Estimates, from a fitted model

# ML-estimated total thermal conductivity [W/(m K)]; ML-estimated Debye temperature [K]; ML-estimated mean atomic volume [Å^3]; ML-estimated enthalpy of formation ΔH_f [eV atom⁻¹]; ML-estimated melting point T_m [K]
Sr$_{2}$Ge$_{0.44}$Si$_{0.56}$ (Fm$\bar{3}$m, #225): 0.78 230 33.6 -0.50 1405
HfNiGa: 13.2 340 15.41 -0.67 1593
CoHf$_{6}$In$_{2}$ (P$\bar{6}$2m, #189): 12.8 240 20.9 -0.31 1835
Bi$_{2}$Te$_{5}$: 1.24 160 33.7 -0.12 802
Eu$_{3}$Sn$_{15}$Fe$_{2}$: 7.6 200 25.0 -0.35 922
HoAgSe$_{2}$: 0.91 200 24.7 -1.36 1427
Ba$_{2}$CrSbO$_{6}$: 3.41 440 13.50 -2.59 2204
Cu$_{0.34}$Ni$_{0.34}$Ag$_{0.3}$InTe$_{2}$: 1.06 180 29.6 -0.30 925